| compound | space group | theory | result |
|---|---|---|---|
| Ho₁₂Sn₅S₂₈ | #1 | ML-HSE06 | enthalpy of formation -1.7 eV per atom |
| YSiHBrF₃ | #6 | ML-r²SCAN | high-frequency dielectric constant ε∞ (r2SCAN) 3.1 |
| P in Al at 850 K | - | ML-r²SCAN | grain-boundary segregation free energy ΔG_seg -0.6 eV |
| La₂Zn₂O₅ | #148 | ML-r²SCANh | enthalpy of formation -2.7 eV per atom |